Task: estimate the ML-r²SCAN+U result for BiZrPt3 [R3].
Answer: Debye temperature of the mean phonon frequency 200 K

Q: What does ML-r2SCAN meta-GGA give for In12IrO24Ti [R-3m, rhombohedral]?
A: The spin polarisation of current is -92 %.

Task: estimate the ML-HSE06 hybrid DFT result for MgGa2TiO6 [R3].
Answer: predicted band gap with spin-orbit coupling 5.08 eV

Task: estimate the ML-r2SCAN meta-GGA result for Ca4Ga3In [P-42_1m, tetragonal].
Answer: daylight through a 10 nm film 37.2 %

Task: estimate the ML-r²SCAN+U result for Fe2Sn3P6O24U [P1].
Answer: net magnetic moment 0.112 μB/atom

Q: What does ML-r2SCAN meta-GGA give for a (0001)-oriented surface of BaCa2F6 [P-31m, trigonal]?
A: The tensile surface stress averaged over directions is -0.10 N/m.

Task: estimate the ML-r2SCAN meta-GGA result for Ga2MgPd8 [Immm, orthorhombic].
Answer: lowest plasma frequency 4.01 eV

Q: What does ML-r2SCAN meta-GGA give for Zr3Pd2Au3 [P-62m]?
A: The least unscreened plasma energy over polarisations is 2.69 eV.

Task: estimate the ML-r2SCAN meta-GGA result for K5RbHg6PbF22 [I-4m2].
Answer: minimum lattice thermal conductivity 0.579 W/(m K)

Q: What does ML-r²SCAN+rVV10 give for As2Bi2In [Cmcm, orthorhombic]?
A: The reflectance (450 nm) is 74.8 %.

Task: estimate the ML-r²SCAN+rVV10 result for PbSe4Sr2Y [P2/m, monoclinic].
Answer: reflectance (550 nm) 19.9 %

Q: What does ML-r²SCAN+rVV10 give for BiLaO2Se [Cmcm, orthorhombic]?
A: The predicted least direct gap is 2.72 eV.